A fitted model's guesses for real and hypothetical materials (not simulated directly).

When Se71As22Ge7 glass is calculated with ML-HSE (remark: a learned potential made the glass), the estimated energy gap excluding band tails is 2.26 eV.

We ran ML-r²SCAN on tetragonal DyMg4GeSi2 [P4/mmm] and found that its shear modulus G is 45.1 GPa.

We ran ML-r²SCAN on CsTa4TlS8 [F-43m] and found that its shear modulus G is 25.7 GPa.

We ran ML-r2SCAN+U on monoclinic V12O29 [C2/m] and found that its B0 is 89 GPa.

We ran ML-r2SCAN+rVV10 on a neutral Zr vacancy in cubic Cu6ZrWS8 [F-43m] (Zr-rich) and found that its ΔEf is 6.71 eV.

We ran ML-GGA-PBEsol on tetragonal GaMn4Ir8 [I4/mmm] and found that its room-temperature resistivity is 49 uOhm cm.

We ran ML-r²SCAN on Tl2GaAlTe4 [I-42m] and found that its effective mass of electrons is 0.32 m₀.

When B33Si67 glass (mass density 2.215 g cm⁻³) is calculated with ML-r2SCAN+rVV10 (remark: a learned potential made the glass), the per-atom formation energy is 0.33 eV per atom.

We ran ML-r2SCAN+U on Sm3Fe5O12 [Ia-3d] (remark: 4f levels left out) and found that its estimated band-gap energy is 2.37 eV.

We ran ML-r2SCAN+rVV10 on trigonal GeAsSe2I(0001) surface [P321] and found that its ionization potential is 5.62 eV.

When a S substitutional on P in cubic BP [F-43m] is calculated with ML-r2SCAN with HSE06 band edges (remark: further charges may be stable), the transition level ε(0/1+) measured from the VBM is 1.85 eV.

We ran ML-rev-vdW-DF2 on trigonal LiTlTcF6 [P-31c] and found that its E_f is -2.40 eV per atom.

When K4Mg15Zn2PdSe8S12 [P1] is calculated with ML-HSE, the high-frequency dielectric constant is 4.14.

When monoclinic Cs4Ba3ZnGa4Te12(001) surface [C2/c] is calculated with ML-r²SCAN, the ionization potential is 4.35 eV.

When monoclinic Tl2Ag2ZrS4 [C2/m] is calculated with ML-r²SCAN, the isotropic average of the lattice thermal conductivity tensor at 300 K without isotopic disorder (phonon Boltzmann equation, r2SCAN meta-GGA) is 0.55 W m-1 K-1.

We ran ML-r²SCAN on a neutral Sr vacancy in tetragonal SrAgSF [P4/nmm] (Sr-rich) and found that its ΔEf is 7.34 eV.

When monoclinic C18H15NO5 [Cc] is calculated with ML-r2SCAN+rVV10, the effective mass of electrons is 9.3 m₀.

We ran ML-r2SCAN+rVV10 on Fd-3m YPt2(100) on P63/mmc Li3P(0001) (remark: this method failed a lab check) and found that its work of separation is 1.64 J m-2.

When ZnTiO3(0001) covered by rock-salt NbN(100) is calculated with ML-r2SCAN+rVV10 with HSE06 band edges (remark: this method failed a lab check), the electron Schottky barrier is 0.66 eV.

We ran ML-r2SCAN with HSE06 band edges on YNi on AlAs(001) (remark: this method failed a lab check) and found that its electron Schottky barrier is 0.50 eV.

We ran ML-r²SCAN on hexagonal ScNb2NiC(10-10) surface [P6mm] and found that its workfunction is 3.53 eV.

We ran ML-HSE on the (100) surface of La(BH4)3 [Fm-3c] (from the bulk band edges) and found that its ionization potential is 8.62 eV.

When tetragonal AgInGeTe4(121) surface [I-4] is calculated with ML-r2SCAN+rVV10, the E_surf is 0.49 J m-2.

We ran ML-r2SCAN+rVV10 on CdCl2(0001) deposited on Lu(0001) (remark: this method failed a lab check) and found that its work of separation is 1.92 J m-2.

We ran ML-r²SCAN on orthorhombic Pr3Cu4Si4 [Immm] and found that its B0 is 102 GPa.

When Im-3 IrP3(110) on F-43m InP(100) is calculated with ML-r2SCAN+rVV10 (remark: this method failed a lab check), the work of separation is 1.96 J m-2.

We ran ML-r²SCAN on As in the Al matrix (T = 750 K) and found that its segregation free energy at grain boundaries (ΔF_seg) is -0.47 eV.

When Al0.125Ga0.875As0.5P0.5/AlAs on GaP(001) is calculated with ML-HSE06 + SOC (remark: this method failed a lab check), the valence-band edge of the first layer above that of the second layer is 0.21 eV.

We ran ML-r²SCAN on trigonal Be6Ga2O9(10-11) surface [P-31m] and found that its E_surf is 1.32 J m-2.

When tetragonal ZnZrN2(101) surface [I41/amd] (from the bulk band edges) is calculated with ML-r²SCAN, the ionization potential is 4.62 eV.

We ran ML-r2SCAN+rVV10 on Ta2O5-doped TiO2 glass (9.9 mol% Ta2O5) (remark: a learned potential made the glass) and found that its mass density is 4.83 g cm⁻³.

When tetragonal ScTiAg4Al2 [P4/mmm] is calculated with ML-r²SCAN, the B0 is 112 GPa.